Estimated by a model fitted to DFT

periclase (MgO), Sn-on-Mg substitution immediately neighbouring an extra Mg atom between lattice sites by ML-HSE06 (remark: shallow levels aren't counted) -> transition level above valence band (+1/0) 5.5 eV
bulk 2H-WS2, Zr_W-O_i pair by estimated HSE06 -> stabilization energy of the pair in Zr_W(-1) + O_i(0) → Zr_W–O_i(-1) 0.54 eV
monoclinic HfO2, Mn occupying one Hf site paired with the H_i defect at nearest-neighbour distance by ML-predicted HSE06 (remark: shallow levels aren't counted) -> thermodynamic -1/-2 level above the valence band 4.47 eV
GaSb (F-43m), B on the Ga site paired with a Ga vacancy with charge -1, zinc-blende by surrogate r2SCAN -> migration enthalpy 2.06 eV
zinc-blende SiGe, Sb_Si substitution next to a Ta atom occupying a Si site, an ordered alloy by surrogate HSE06 (remark: shallow levels aren't counted) -> ε(+2/+1) − E_V 0.46 eV
diamond, S on C's site next to interstitial Co by ML-HSE06 -> pair binding energy (S_C(+1) + Co_i(+1) → S_C–Co_i(+2)) -0.87 eV
GeO2 (P42/mnm), In hopping via vacancies, rutile, on Ge's site, paired with a vacancy of Ge, charge -5 by estimated r2SCAN -> migration energy 2.53 eV
diamond-cubic Ge, complex of P at a site normally held by Ge and one Ni atom in place of a host Ge atom at nearest-neighbour separation by surrogate HSE06 -> binding energy (positive if they attract) (Fermi level at the valence band's top) 0.39 eV
zinc-blende GaP, I on the P sublattice adjacent to Si on the Ga sublattice by ML-HSE06 -> fixed-charge binding energy (q = -1) 0.39 eV
α-GaN, Cd on Ga's site next to Hf on Ga's site by estimated HSE06 (remark: shallow levels aren't counted) -> transition level for +1/0 relative to the VBM 0.07 eV
4H-SiC, Cl on C's site next to interstitial Be by ML-estimated HSE06 -> energy lowering upon pairing, Cl_C(+2) + Be_i(0) → Cl_C–Be_i(+2) 0.89 eV
hafnon (HfSiO4), Cd_Hf-La_Hf pair by ML-estimated HSE06 -> binding energy (positive if they attract) (between neutral defects) 0.51 eV